However they are worded, all statements below give machine-learned estimates of the named method's results, not calculations or measurements. Some random noise has been added.

Here the defect binding energy (pair and separate parts all uncharged, positive means bound) for substitutional Be on the Si site with Cd on the Si sublattice as its nearest neighbour in SiGe, ordered as zinc blende (the real alloy is random) is given by ML-HSE06 as about 0.9 eV.
The value we adopt for the ML-HSE06 defect-defect binding energy of a pair of adjacent defects in HfZrO4 (Pc) comprising Pd occupying one Zr site and one Mn atom in an interstitial position (remark: all defects neutral) is 6.1 eV.
Density functional theory with ML-r2SCAN puts the work of adhesion (energy per area to part the interface into relaxed surfaces, leaving the impurity where the energy is lower) for Y(0001) bonded to Ta-ended Ta2B(001) (CuAl2 structure) with C at a dose of 3.7e14 cm^-2 in between (remark: not checked against measurements) at 3.0 J/m².
Next is an interstitial Au atom held at a monovacancy with three Zn substituted in its first shell in Si (Fd-3m) (remark: all defects neutral), where ML-HSE06 puts the stepwise interstitial binding energy at 4.3 eV.
For interstitial C trapped by a monovacancy with four Al substituted in its first shell in silicon, we find the ML-HSE06 neutral-interstitial binding energy to be about 4.8 eV.
Property: binding energy (drop in energy from two distant neutral defects to one neutral pair); system: Ca at a site normally held by Zn and the As_O substitutional defect on neighbouring sites in wurtzite ZnO; ML-HSE06 value: -0.20 eV.
The ML-r2SCAN prediction for the segregation energy of the amorphous SiO2/SiGe3(001) heterointerface hosting a substitutional As atom (remark: an idealized interface; a learned potential made the glass) is -0.37 eV.
System: the YPb2 (relaxed from COD 1523371)/Si(111) interface with Mn at an interstitial site (remark: an idealized interface); functional: ML-r2SCAN; interface segregation energy (lowest-energy interface site minus semiconductor bulk site): -1.30 eV.
Using ML-r2SCAN, we find that the segregation energy (minimum dopant energy over interface sites minus its energy within the semiconductor) for the Hf2Si (CuAl2 type)/SiGe(001) heterointerface hosting the Cl_i defect (remark: an idealized interface) is -3.0 eV.
In the case of the Bi_P substitutional defect with interstitial Sc as its nearest neighbour in zinc-blende GaP, the neutral binding energy (referenced to the two isolated neutral defects, positive if pairing is favoured) from ML-HSE06 is about 0.32 eV.
For reference, the ML-HSE06 association energy (energy released on pairing, with all species neutral) for a single Sr atom replacing W paired with an extra W atom between lattice sites at nearest-neighbour distance in bulk 2H-WSe2 is 1.88 eV.
The ML-r2SCAN data give the interfacial dopant segregation energy for the amorphous Ba0.8La0.2O1.1/Si(001) interface with an extra Na atom between lattice sites (remark: an idealized interface; a learned potential made the glass) as -2.26 eV.
Within ML-HSE06, the neutral-pair binding energy (positive when the pair is more stable than its separate neutral parts) for one Hf atom in an interstitial position and N at a site normally held by Si on neighbouring sites in silicon comes to about 2.73 eV.
For a complex of one Pt atom in an interstitial position and a vacancy left by a missing Ga atom at nearest-neighbour separation in wurtzite GaN, we find the ML-HSE06 binding energy (neutral pair relative to its separate neutral parts, positive if bound) to be 7.7 eV.
The ML-r2SCAN+rVV10 result for the relaxed work of adhesion of Ir(111) bonded to CaWO4(001) (scheelite structure) with 0.85 ML of Cl in between (remark: this method failed a lab check: a work of adhesion's change between two substrates) is 0.4 J/m².
With exchange and correlation described by ML-HSE06, the pairwise binding energy for Au at an interstitial site and interstitial Mo on neighbouring sites in Ge (Fd-3m) (remark: all defects neutral) is 0.8 eV.
